Crystal	Functional	Remark	Separation work [J/m^2]
Fm-3m LiBr(100) on Cmce KO(110), fit 2	ML-r2SCAN+rVV10	this method failed a lab check	0.46